Al2Ni2Cu (Cmcm, #63) was studied in ML-r2SCAN meta-GGA, where its cohesive energy (E_coh) equals 4.5 eV atom⁻¹.

Nb2ReOs (P4/mmm, #123) was studied in ML-r2SCAN meta-GGA, where its cohesive energy (E_coh) equals 7.5 eV atom⁻¹.